Estimates for ideal, clean interfaces

crystal, theory, remark, work of separation [J/m²]
Ag(110)/HfIr3(100) interface, estimated r2SCAN+rVV10, -, 3.39
Cu2GeTe3(010)/Pt2Si3(0001) interface, estimated r2SCAN+rVV10, -, 1.2
SrTl(111)/MoP(10-11) interface, estimated r2SCAN+rVV10, -, 2.04
Al(100)/YCuS2(100) interface, estimated r2SCAN+rVV10, this method failed a lab check: work of separation, 0.71
SrPd5(11-21)/Ge2ON2(010) interface, estimated r2SCAN+rVV10, this method failed a lab check: work of separation, 2.42
orthorhombic BiVO4(010)/tetragonal HfO2(100) interface, estimated r2SCAN+rVV10, -, 1.29
Ir3Si(101)/CdTe(111)A interface, estimated r2SCAN+rVV10, this method failed a lab check: work of separation, 1.45
Pna21 BiInO3(110) on I41/a BaWO4(001), estimated r2SCAN+rVV10, -, 0.52
PtGe(011)/Mo3Ga(111) interface, estimated r2SCAN+rVV10, -, 3.78
VNi3(112)/MnPd(110) interface, estimated r2SCAN+rVV10, -, 3.9
Pd3S(001)/LaZn(110) interface, estimated r2SCAN+rVV10, -, 3.45
tetragonal PbTiO3(100)/Cu3NbSe4(100) interface, estimated r2SCAN+rVV10, -, 0.97
Co(0001)/β-NaFeO2-type LiGaO2(010) interface, estimated r2SCAN+rVV10, this method failed a lab check: a work of adhesion's change between two substrates, 1.67
Nb5Si3(100)/Bi2Ru2O7(100) interface, estimated r2SCAN+rVV10, -, 3.46
In(001)/Bi4Se3(0001) interface, estimated r2SCAN+rVV10, -, 0.5
P-3m1 Ag2F(01-11) on R32 Ni3Se2(11-20), estimated r2SCAN+rVV10, -, 1.86
V2C(010)/ε-GaSe(0001) interface, estimated r2SCAN+rVV10, this method failed a lab check: work of separation, 1.21
Ir4Si5(001)/ZrTe2(0001) interface, estimated r2SCAN+rVV10, -, 0.88
I-43d Y2C3(100) on Fd-3m HfW2(100), estimated r2SCAN+rVV10, -, 3.53
As(0001)/CuSe2(101) interface, estimated r2SCAN+rVV10, -, 0.36
HfSi2(021)/HoHg(110) interface, estimated r2SCAN+rVV10, -, 2.39
Sr2NBr(10-14)/SrMg2Sb2(0001) interface, estimated r2SCAN+rVV10, -, 1.04
Ti3Se4(11-20)/RbHoO2(0001) interface, estimated r2SCAN+rVV10, this method failed a lab check: work of separation, 0.5
CuAu(101)/BaPdS2(010) interface, estimated r2SCAN+rVV10, this method failed a lab check: work of separation, 0.96